# A fitted model's guesses for possibly hypothetical materials

crystal, space group, system, method, energy cost of swapping two nearby atoms [eV]
Be2BPN4, "I-42m, No. 121", "B_Be + Be_B antisite pair, charge: 0", ML-r2SCAN meta-GGA, 1.11
AgAu5Ge, P4/mmm, "Au and Ge on each other's sites, charge: 0", ML-r2SCAN meta-GGA, 0.22
MgRh2, "P63/mmc, No. 194", "Rh_Mg + Mg_Rh antisite pair, charge: 0", ML-r2SCAN meta-GGA, 1.43
Sr3LaPd2C8, "Amm2, No. 38", "La_Sr + Sr_La antisite pair, charge: 0", ML-r2SCAN meta-GGA, -0.11
SrNiGe, "P-6m2, No. 187", "Ni_Ge + Ge_Ni antisite pair, charge: 0", ML-r2SCAN meta-GGA, 1.29
Sr2ZrIrO6, "I4/m, No. 87", "Ir_Zr + Zr_Ir antisite pair, charge: 0", ML-r2SCAN meta-GGA, 0.73
ZnMn5S8, "F-43m, No. 216", "Mn_Zn + Zn_Mn antisite pair, charge: 0", ML-r2SCAN meta-GGA, 0.27
Ba2InPb, "Amm2, No. 38", "Ba_Pb + Pb_Ba antisite pair, charge: 0", ML-r2SCAN meta-GGA, 1.93
CoPd3, Pm-3m, "Co and Pd on each other's sites, charge: 0", ML-r2SCAN meta-GGA, 0.31
ScAl9Ga3Pd4, "R3, No. 146", "Al_Pd + Pd_Al antisite pair, charge: 0", ML-r2SCAN meta-GGA, 1.19
Ti4Mn6AgSe8S8, "Pmm2, No. 25", "Ti_Ag + Ag_Ti antisite pair, charge: 0", ML-r²SCAN+rVV10, 0.92
CaCuBi2, "P4/nmm, No. 129", "Bi_Ca + Ca_Bi antisite pair, charge: 0", ML-r²SCAN+rVV10, 2.23
CaZnTe2, "R3m, No. 160", "Ca_Zn + Zn_Ca antisite pair, charge: 0", ML-r²SCAN+rVV10, 0.64
Ti7NbC8, "Fm-3m, No. 225", "Nb_Ti + Ti_Nb antisite pair, charge: 0", ML-r2SCAN meta-GGA, 0.04
SnS, "R3m, No. 160", "Sn_S + S_Sn antisite pair, charge: 0", ML-r²SCAN+rVV10, 2.28
SrLa2PtO6, "P21/c, No. 14", "Pt_La + La_Pt antisite pair, charge: 0", ML-r2SCAN meta-GGA, 3.48
CuAl6, "Cmcm, No. 63", "Al_Cu + Cu_Al antisite pair, charge: 0", ML-r2SCAN meta-GGA, 0.75
CoRuIr4, "Cmc21, No. 36", "Ir_Ru + Ru_Ir antisite pair, charge: 0", ML-r2SCAN meta-GGA, -0.11
Th3Cu3O11, "Pn-3, No. 201", "Cu_Th + Th_Cu antisite pair, charge: 0", ML-r2SCAN meta-GGA, 3.48
Pt8Pd, "I4/mmm, No. 139", "Pt_Pd + Pd_Pt antisite pair, charge: 0", ML-r2SCAN meta-GGA, 0.05
ZrCu, "Cmcm, No. 63", "Cu_Zr + Zr_Cu antisite pair, charge: 0", ML-r2SCAN meta-GGA, 2.11
LaIrS3, "Pnma, No. 62", "S_La + La_S antisite pair, charge: 0", ML-r2SCAN meta-GGA, 6.03
Y4Rh9Si5, "R-3m, No. 166", "Rh_Si + Si_Rh antisite pair, charge: 0", ML-r2SCAN meta-GGA, 1.92
Au4Sn, P213, "Sn and Au on each other's sites, charge: 0", ML-r2SCAN meta-GGA, 0.63
PHF4, P21/c, "F and H on each other's sites, charge: 0", ML-r²SCAN+rVV10, 0.12
Nb3Se, "Pm-3n, No. 223", "Nb_Se + Se_Nb antisite pair, charge: 0", ML-r2SCAN meta-GGA, 2.12
RaSnN2, I-42d, "Sn and Ra on each other's sites, charge: 0", ML-r2SCAN meta-GGA, 4.40
MgLi2, "Fd-3m, No. 227", "Li_Mg + Mg_Li antisite pair, charge: 0", ML-r2SCAN meta-GGA, 0.22
HfSiO4, Cmmm, "Hf and Si on each other's sites, charge: 0", ML-r2SCAN meta-GGA, -0.21
Na2ZrSe3, C2/m, "Na and Zr on each other's sites, charge: 0", ML-r2SCAN meta-GGA, 1.03
MgAlHgSbTe5, "R3m, No. 160", "Mg_Hg + Hg_Mg antisite pair, charge: 0", ML-r²SCAN+rVV10, -0.14
IrCu4Sn, F-43m, "Ir and Sn on each other's sites, charge: 0", ML-r2SCAN meta-GGA, 1.01